ML estimates for real and hypothetical materials (not first-principles results):

Task: estimate the ML-r²SCAN+U result for Cr3SrPO11 [#40] (at T = 300 K).
Answer: lattice thermal conductivity without isotope scattering 1.33 W m⁻¹ K⁻¹

Task: estimate the ML-DFT (r2SCAN) result for germanium ditelluride [#122].
Answer: modulus of elasticity in shear 9.2 GPa

Task: estimate the ML-r²SCAN+rVV10 result for Ga4CaSrO8 [#11] (remark: without LO-TO splitting).
Answer: highest phonon wavenumber at q = 0 (without LO–TO splitting) 808 cm⁻¹

Q: What does ML-r²SCAN+rVV10 give for Bi(0001)/FeB-type TiB(101) (remark: this method failed a lab check)?
A: The reversible work per unit area to separate the interface into two free surfaces is 1.42 J/m².

Task: estimate the ML-r²SCAN+rVV10 result for BiThSb [#62].
Answer: modulus of elasticity in shear 41.0 GPa

Task: estimate the ML-HSE06+D3 result for CaAg2GeTe4 [#82].
Answer: heat of formation -0.42 eV atom⁻¹

Task: estimate the ML-DFT (r2SCAN) result for a-ZrO2 with a Pt3In overlayer (remark: a learned potential made the glass; this method failed a lab check).
Answer: metal gate effective work function 4.72 eV

Q: What does ML-r²SCAN+rVV10 with HSE06 band edges give for monolayer BiOCl on Fe(110) (remark: this method failed a lab check)?
A: The Schottky barrier height for electrons is -0.40 eV.

Task: estimate the ML-DFT (r2SCAN) result for Cu2Fe16ZnNb2Zr9 [#26].
Answer: plasma energy 1.77 eV

Task: estimate the ML-r²SCAN with HSE06 band edges result for Au3Cu deposited on α-Ga2O3(11-20) (remark: this method failed a lab check).
Answer: Schottky barrier height for electrons 1.18 eV

Task: estimate the ML-HSE06+SOC result for the GaAs–AlAs0.625Sb0.375 heterointerface, (110) orientation, at the in-plane lattice constant of In0.9375Ga0.0625P (remark: this method failed a lab check).
Answer: VBO (GaAs − AlAs0.625Sb0.375) 0.20 eV

Task: estimate the ML-hybrid DFT (HSE06) result for the (1-10) surface of Li8Ta2O9 [P-1] (from the bulk band edges).
Answer: ionisation energy 6.66 eV

Task: estimate the ML-DFT (r2SCAN) result for BeMnCr2Se6 [R3].
Answer: plasma energy 0.68 eV

Q: What does ML-r²SCAN+rVV10 give for amorphous Bi66Nb21Mg13 oxide (remark: a learned potential made the glass)?
A: The energy of formation from the elements is -1.90 eV atom⁻¹.

Q: What does ML-DFT (r2SCAN) give for InLiTeS [#9] (temperature: 300)?
A: The mean κ_lat at room temperature with no phonon–isotope scattering (r2SCAN phonon BTE) is 4.6 W m⁻¹ K⁻¹.

Task: estimate the ML-DFT (r2SCAN) result for an amorphous SiO2/HfO2 stack with an oxide layer whose cations are 50% scandium and 50% tin (remark: a learned potential made the glass; this method failed a lab check; the HfO2 is largely crystalline).
Answer: Vth change -0.100 V

Q: What does ML-DFT (r2SCAN) give for amorphous iron-niobium-boron alloy (86 at.% Fe, 8 at.% Nb and 6 at.% B) (remark: a learned potential made the glass)?
A: The energy of formation from the elements is 0.12 eV atom⁻¹.

Q: What does ML-r²SCAN+rVV10 give for Mn4Fe(OH)10F9·2H2O [#1]?
A: The bulk modulus B0 is 43.8 GPa.

Task: estimate the ML-HSE06+SOC result for Mg0.3125Zn0.6875O/Cd0.1875Zn0.8125O on ZnO(10−10) (remark: this method failed a lab check).
Answer: VBO (Mg0.3125Zn0.6875O − Cd0.1875Zn0.8125O) -0.33 eV

Task: estimate the ML model of a learned potential result for a-Si19.7La9.5Sr8.7O62.2.
Answer: specific mass 4.00 g/cm³

Task: estimate the ML model of a learned potential result for amorphous gallium-germanium-selenium (19 at.% Ga, 41 at.% Ge and 40 at.% Se).
Answer: specific mass 4.77 g/cm³

Q: What does an ML model of a dielectric-dependent hybrid+SOC give for the β-Al1.5In0.5O3–β-Al0.5In0.5GaO3 heterointerface, (−201) orientation, at the in-plane lattice constant of β-Al0.75Ga1.25O3 (remark: this method failed a lab check)?
A: The VBO (β-Al1.5In0.5O3 − β-Al0.5In0.5GaO3) is -0.46 eV.

Q: What does ML-r²SCAN+rVV10 give for HgCd3Te4 (2 1 0) [#215]?
A: The surface energy is 0.45 J/m².

Task: estimate the ML-r²SCAN+rVV10 result for ScS(100) covered by Nb(110) (remark: this method failed a lab check).
Answer: work per unit area to separate the interface into two free surfaces 2.12 J/m²

Q: What does ML-r²SCAN+rVV10 with HSE06 band edges give for Cu3Au(111) on ZrO2(−111) (baddeleyite structure)?
A: The Schottky barrier height for electrons is 1.62 eV.

Q: What does ML-r²SCAN with HSE06's shift give for a-Si20.5B7.9Mg7.1Ca6.3O41.9N16.3 (remark: a learned potential made the glass; this method failed a lab check)?
A: The estimated Tauc gap is 5.45 eV.

Q: What does ML-DFT (r2SCAN) give for In2MgSiN4 [#31]?
A: The heat of formation is -0.71 eV atom⁻¹.

Task: estimate the ML-r²SCAN with HSE06 band edges result for the point defect Au_S in NiZn4Hf4Ca7S20 [#36] (remark: further charges may be stable).
Answer: ε(-/0) − Ev 1.61 eV

Task: estimate the ML-DFT (r2SCAN) result for calcium chromate [#63].
Answer: electronic contribution to the dielectric constant from r2SCAN 3.35

Q: What does ML-r²SCAN with hybrid band edges give for the a-Ga0.9Si0.1O1.13N0.28–GaN interface (remark: a learned potential made the glass; this method failed a lab check)?
A: The CBO (Ga0.9Si0.1O1.13N0.28 − GaN) is 0.51 eV.

Task: estimate the ML-r²SCAN with HSE06's shift result for a-Si31.7Ba2.4O65.9 (remark: a learned potential made the glass; this method failed a lab check).
Answer: estimated Tauc gap 7.01 eV

Q: What does ML-r²SCAN on a learned potential's paths give for N migration by the vacancy mechanism in C22H23ClN2O3 [P1] (charge: 3, path: the easiest)?
A: The Em is 1.19 eV.